Neural-network predictions for real and hypothetical materials (not calculations).

formula	method	remark	predicted Tauc gap energy E_T [eV]
a-Hf-Y-Mg-Al-O (cation ratio Hf:Y:Mg:Al = 66:20:9:5)	ML-r²SCAN with HSE06's shift	a learned potential made the glass; this method failed a lab check	5.55
a-Si-Na-B-O (cation ratio Si:Na:B = 66:18:16)	ML-r²SCAN with HSE06's shift	a learned potential made the glass; this method failed a lab check	6.89
amorphous Si66Ni34 oxynitride with 50% N	ML-r²SCAN with HSE06's shift	a learned potential made the glass; this method failed a lab check	3.83
amorphous Hf57Zr26Al13Nb4 oxynitride with 28% N	ML-r²SCAN with HSE06's shift	a learned potential made the glass; this method failed a lab check	3.51
a-Si-Al-Ti-B-O (cation ratio Si:Al:Ti:B = 59:19:13:9)	ML-r²SCAN with HSE06's shift	a learned potential made the glass; this method failed a lab check	4.66
amorphous germanium-arsenic-tellurium-selenium (22 at.% Ge, 22 at.% As, 35 at.% Te and 21 at.% Se)	ML-r²SCAN with HSE06's shift	a learned potential made the glass; this method failed a lab check	0.84
amorphous Si63Ni37 oxynitride with 48% N	ML-r²SCAN with HSE06's shift	a learned potential made the glass; this method failed a lab check	3.82
a-Hf-Y-Ti-Nb-O (cation ratio Hf:Y:Ti:Nb = 69:19:8:4)	ML-r²SCAN with HSE06's shift	a learned potential made the glass; this method failed a lab check	4.44